Rough figures, taken from calculations and perturbed at random

approximate HSE06 predicts that the first-neighbour pair formed by substitutional Ti on the Hf site and N on the O sublattice in monoclinic HfO2 has a complex binding energy for total charge -2 of -0.52 eV.